These calculated values have been blurred a little, so none is exact

crystal & symmetry & case & functional & remark & result \\
\hline
m-zirconium(IV) oxide & - & complex of Cl on the O site and an interstitial F atom & approximate HSE06 hybrid DFT & F_i(+1) can rearrange into a lower defect; F_i can rearrange into a lower defect & E_bind for Cl_O⁺ + Fᵢ⁺ ⇌ (Cl_O-Fᵢ)²⁺ (energy cost of separating the pair) 1.78 eV \\
2H-tungsten(IV) sulfide & - & complex of N on the S site and an interstitial H atom & approximate HSE06 hybrid DFT & - & E_bind for Fermi energy at the conduction band edge (energy cost of separating the pair) 2.37 eV \\
4H-carborundum & No. 186 & complex of Be on the Si site and an interstitial F atom & approximate HSE06 hybrid DFT & Be_Si–F_i can rearrange into a lower defect & E_bind for Be_Si⁻ + Fᵢ⁺ ⇌ (Be_Si-Fᵢ)⁰ (energy cost of separating the pair) 2.62 eV \\
zinc-blende indium monophosphide & No. 216 & complex of O on the P site and Se on the P site & approximate HSE06 hybrid DFT & the host may rearrange around O_P–Se_P(0) & E_bind for O_P⁰ + Se_P⁺ + e⁻ ⇌ (O_P-Se_P)⁰ (energy cost of separating the pair) 1.15 eV \\
α-quartz silicon(IV) oxide & - & Ge on the Si site & approximate HSE06 hybrid DFT & - & trap level Et − Ev (-/0) 6.91 eV \\
hexagonal gallium mononitride & - & complex of F on the N site and Sc on the Ga site & approximate HSE06 hybrid DFT & - & E_bind for Fermi energy at mid-gap (energy cost of separating the pair) -0.05 eV \\
hafnium(IV) oxide & No. 29 & complex of C on the O site and Si on the Hf site & approximate HSE06 hybrid DFT & - & E_bind for C_O⁺ + Si_Hf⁰ ⇌ (C_O-Si_Hf)⁺ (energy cost of separating the pair) 2.47 eV \\
hafnon (hafnium(IV) silicate) & - & complex of Ti on the Hf site and an interstitial H atom & approximate HSE06 hybrid DFT & - & trap level Et − Ev (0/+) 3.68 eV \\
β-gallium sesquioxide & - & complex of Ti on the Ga site and an interstitial H atom & approximate HSE06 hybrid DFT & - & E_bind for neutral defects (energy cost of separating the pair) -0.74 eV \\
TiO2 & P42/mnm & Ag migration by the interstitial mechanism, rutile, charge +1 & approximate HSE06 hybrid DFT & - & migration barrier Em in the [0 0 1] direction 0.8 eV \\
c-elemental silicon & - & complex of a substitutional S atom and a substitutional Sb atom & approximate HSE06 hybrid DFT & - & E_bind for Fermi energy at the conduction band edge (energy cost of separating the pair) 1.5 eV \\
ordered Hf₀.₅Zr₀.₅O₂ & No. 7 & complex of La on the Zr site and an O vacancy defect, ordered alloy & approximate HSE06 hybrid DFT & - & trap level Et − Ev (+/2+) 0.16 eV \\
cubic yttrium sesquioxide & No. 206 & complex of F on the O site and a native O interstitial & approximate HSE06 hybrid DFT & F_O–O_i(-1) has rearranged away from the named sites & E_bind for F_O⁺ + Oᵢ²⁻ ⇌ (F_O-Oᵢ)⁻ (energy cost of separating the pair) 1.56 eV \\
rock-salt magnesium monoxide & - & complex of B on the Mg site and Sc on the Mg site & approximate HSE06 hybrid DFT & - & E_bind for B_Mg⁻ + Sc_Mg⁰ ⇌ (B_Mg-Sc_Mg)⁻ (energy cost of separating the pair) 1.13 eV \\
gallium(III) antimonide-I & - & complex of Te on the Sb site and a Ga vacancy defect & approximate HSE06 hybrid DFT & - & E_bind for neutral defects (energy cost of separating the pair) 1.7 eV \\
wurtzite AlN & P63mc & Ga on Al's site next to Li on Al's site & approximate HSE06 hybrid DFT & - & E_bind for Ga_Al⁰ + Li_Al⁻ ⇌ (Ga_Al-Li_Al)⁻ (energy cost of separating the pair) -0.26 eV \\